Values estimated by a neural network:

Within ML-r²SCAN, the (100) surface of InGa2AlO6 (P2_1/m, #11) is found to have an E_vac − E_VBM of 7.05 eV. Within ML-r²SCAN, the (10-14) surface of AsBO3 (R-3c, #167) is found to have an E_vac − E_VBM of 6.42 eV. Within ML-r²SCAN, the (102) surface of K4CaZnC4N8 (P-1) is found to have an E_vac − E_VBM of 4.06 eV. The (101) surface of MgCdZn2As4 (P2_1, #4) was studied in ML-r²SCAN, where its E_vac − E_VBM equals 4.52 eV. Within ML-r2SCAN+rVV10, the (012) surface of WMoTe4 (Pnma) is found to have an E_vac − E_VBM of 4.84 eV. The (100) surface of AuZnPS4 (I-4) was studied in ML-r²SCAN, where its E_vac − E_VBM equals 6.16 eV. Within ML-r²SCAN, the (100) surface of RuAsSe (P2_1/c, #14) is found to have an E_vac − E_VBM of 5.33 eV. The (001) surface of Ba2TiSe4 (Pnma) was studied in ML-r2SCAN+rVV10, where its E_vac − E_VBM equals 4.68 eV.